AlCu₂GaS₂Se₂ (space group C2, No. 5), substitutional nitrogen impurity at the selenium site / ML-r2SCAN with HSE06 band edges (remark: further charges may be stable) / transition level above valence band (0/-1): 0.42 eV
Sr2Cu2B3 (space group C2/m) / ML-r²SCAN / bulk modulus: 67 GPa
strontium(111) on top of iridium monosilicide (010) (MnP structure) / ML-r2SCAN+rVV10 (remark: this method failed a lab check) / work of separation: 2.68 J/m²
(010)-oriented LiMg₃N₄SrY surface (space group Pc, No. 7) / ML-r2SCAN+rVV10 / surface energy: 1.50 J/m²
B₈Co₃₅Cr₅Ni₂₄ (space group Amm2, No. 38) / ML-r²SCAN / bulk modulus: 215 GPa
iridium(001) on top of strontium fluoride (110) (fluorite structure) / ML-r2SCAN+rVV10 (remark: this method failed a lab check) / work of separation: 0.61 J/m²
Pu4Ga3O10 (space group I4/mmm) / ML-r2SCAN+rVV10 / bulk modulus: 173 GPa
hafnium oxide (010) [Pbca] covered by hexagonal Mo₂GaC(0001) / ML-r2SCAN+rVV10 (remark: this method failed a lab check) / work of separation: 2.68 J/m²